These calculated values have been blurred a little, so none is exact.

With exchange and correlation described by approximate r2SCAN, the double donor level (2+/1+) above E_v for the Mn–Ga complex (Mn_Ga–Gaᵢ) in wurtzite GaN (remark: Mn_Ga–Ga_i(+2) has rearranged away from the named sites; Mn_Ga–Ga_i(+1) has rearranged away from the named sites) is 2.34 eV.
Going by approximate HSE06, the energy of segregation to the interface from within Al₀.₂₅Ga₀.₇₅N for the P-on-N substitutional defect at the interface of Al₀.₂₅Ga₀.₇₅N on (0001)-oriented GaN (2.85×10¹⁴ per cm²) should be -0.3 eV.
The energy of segregation to the interface from within In₀.₅Ga₀.₅P for iron incorporated on aluminum, gallium or indium sites at the interface between In₀.₅Al₀.₅P and the In₀.₅Ga₀.₅P(001) substrate (1.55×10¹⁴ per cm²), according to approximate r2SCAN, is about -0.1 eV.
For W migration by the vacancy mechanism in Co (P63/mmc, hcp, on Co's site, paired with a vacancy of Co), approximate r2SCAN gives the Arrhenius activation energy for diffusion as 2.40 eV.
In approximate r2SCAN, the ΔE relative to the closest pair (lowest found, q = +1, d = 4.6 Å) associated with Cl on S's site next to Mo on W's site in 2H-WS2 (P63/mmc) is about 0.51 eV.
For 1L-PbFI/1L-WS₂ (remark: this method failed a lab check: barrier for holes), approximate r²SCAN+rVV10 with HSE06 band edges gives the ΔE_v (WS₂ relative to PbFI) as 1.64 eV.
Estimated energy of segregation to the interface from within Si₀.₅Ge₀.₅ for carbon substituted for germanium or silicon at the interface of Si₀.₅Ge₀.₅ grown on Si(001) (1.69×10¹⁴ per cm²) (remark: the alloy is an ordered stand-in) (approximate r2SCAN): -0.2 eV.
